| formula | space group | functional | remark | result |
|---|---|---|---|---|
| Co2La3Sn3 | C2/m, No. 12 | ML-DFT (r2SCAN) | - | shear modulus 33.0 GPa |
| CuAu (101)/MgB2 (10−11) | - | ML-r²SCAN+rVV10 | this method failed a lab check | W_sep 2.56 J m⁻² |